Estimates from a network trained on simulations for materials that may not exist:

| Formula | Symmetry | Functional | Remark | Result |
|---|---|---|---|---|
| RbCaY5F18 | Pc | ML-r²SCAN | - | ρ 4.4 g/cm3 |
| orthorhombic Ti₆Sn₂N₆O₇ | Ibca | ML-r2SCAN+rVV10 | - | atomization energy per atom 6.2 eV atom⁻¹ |
| trigonal Hf₂CP₂ | P3̄m1 | ML-r2SCAN+rVV10 | - | Debye temperature 360 K |
| monoclinic Mg₂InAsS₃O₃ | P2₁/c | ML-r²SCAN | - | CB1–CB2 separation 0.3 eV |
| cubic CaMn₄NbAlMo₃ | F4̄3m | ML-r²SCAN | - | R(633 nm) 58 % |
| Nb2Au2Hg7Pb5S4 | R-3m | ML-r²SCAN | - | modulus of elasticity 33 GPa |
| orthorhombic BaMgO₂ | Pnma | ML-HSE | - | electronic polarizability α_e 7 Å³ per formula unit |
| triclinic Cs₃Tl₂In₄F₂₁ | P1̄ | ML-r2SCAN shifted to the HSE06 gap | - | coefficient of direct absorption for 589 nm light 0 per μm |
| Rb4AlNiBi2 | C2/m | ML-r2SCAN+rVV10 shifted to the HSE06 gap | - | photon energy at which the direct absorption coefficient reaches 1 μm⁻¹ 1.2 eV |
| Ag2MnF8 | C2/m | ML-r2SCAN+U and HSE06 | - | integrated intensity of the strongest infrared absorption band 1124 km/mol |
| rhombohedral Zn₃Ru₂IrO₉ | R3̄m | ML-r²SCAN | - | elastic modulus c33 317 GPa |
| monoclinic SrCa(CO₃)₂ | P2₁/m | ML-r²SCAN | - | first moment of the normalized phonon density of states 537 1/cm |
| orthorhombic ordered Ti₀.₂₅Hf₀.₇₅Ru | Pmmm | ML-r²SCAN | - | interband contribution to ε_2 at 1 eV 18 |
| Zr2Pd9Cu | P4/mmm | ML-r²SCAN | - | R(550 nm) 62 % |
| tetragonal Sc₂AgSnPd₂Pt₁₄ | P4 | ML-r²SCAN | - | total DOS at the Fermi energy 0.9 per eV per atom |
| monoclinic Zr₂TiFe₄Sb₄ | Pm | ML-r²SCAN | - | ρ_0λ product 59 ×10⁻¹⁶ Ω m² |
| Ta(110)/ZrB₂(0001), coincidence cell 2 | - | ML-r2SCAN+rVV10 | - | shortest interatomic distance across the interface 2.5 Å |
| cubic Zr₄Sc₄Ga₈Ni₉ | F4̄3m | ML-r²SCAN | - | total DOS at the Fermi energy 0.53 per eV per atom |
| Pt2RhZn | Pmma | ML-r²SCAN | - | interband contribution to ε_2 at 1.25 eV 37 |
| tetragonal SrSnMg₂Ni | P4/mmm | ML-r²SCAN | - | Fermi-level spin polarization 7 % |
| rhombohedral Cs₄LaGd₃S₈ | R3̄m | ML-r2SCAN+rVV10 | - | conduction-band effective mass along c 0.7 m0 |
| Mg2GeS4 | Fd-3m | ML-r2SCAN+rVV10 shifted to the HSE06 gap | - | Abbe number (ν_d) 13 |
| monoclinic La₂TiO₅ | P2₁/c | ML-HSE | - | predicted minimum direct band gap 5.5 eV |
| K(110) on BaWO4(001) (scheelite structure) | - | ML-r2SCAN+rVV10 | this method failed a lab check | Young's contact angle 16 degrees |